B<sub>10</sub>H<sub>11</sub>NO<sub>4</sub> in P-1, #2 | ML-r2SCAN+rVV10 | energy of cohesion 4.79 eV/atom
AlCu<sub>4</sub>Cl<sub>5</sub> in Immm, #71 | ML-r2SCAN | energy of cohesion 3.26 eV/atom
Fe3YS in Pm-3m | ML-r2SCAN | energy of cohesion 4.50 eV/atom
Rb3Eu(PO4)2 in #12 | ML-r2SCAN | energy of cohesion 5.13 eV/atom
U<sub>4</sub>Ta<sub>3</sub>N<sub>9</sub> in P-31m, #162 | ML-r2SCAN | energy of cohesion 7.03 eV/atom
Rh<sub>4</sub>Pd<sub>3</sub>NiMg<sub>4</sub> in P3c1, #158 | ML-r2SCAN | energy of cohesion 4.17 eV/atom
Ti<sub>2</sub>TeSeO<sub>10</sub> in P-1, #2 | ML-r2SCAN | energy of cohesion 4.84 eV/atom
MoRh6Zn5 in Cmmm | ML-r2SCAN | energy of cohesion 4.21 eV/atom